# Output of a DFT surrogate for real and hypothetical materials

When La5Ag5Zn2 in C2/m is calculated with ML-r²SCAN, the density of states at the Fermi level is 0.84 per eV per atom. When NaY4O5 in C2/m, No. 12 is calculated with ML-r²SCAN, the density of states at the Fermi level is 0.229 per eV per atom. When Al3TlZn2Ag in P4/mmm, No. 123 is calculated with ML-r²SCAN, the density of states at the Fermi level is 0.310 per eV per atom. When Sc4In2CZn in P-3m1, No. 164 is calculated with ML-r²SCAN, the density of states at the Fermi level is 0.561 per eV per atom. When Cu3Ti in P21/m, No. 11 is calculated with ML-r²SCAN, the density of states at the Fermi level is 0.526 per eV per atom. We ran ML-r²SCAN on La2Pd3AgSn4 in P-4m2 and found that its density of states at the Fermi level is 0.453 per eV per atom. We ran ML-r²SCAN on BaMg6As4 in P-6m2, No. 187 and found that its density of states at the Fermi level is 0.167 per eV per atom. When BaSb3 in R-3m is calculated with ML-r2SCAN+rVV10, the density of states at the Fermi level is 0.224 per eV per atom.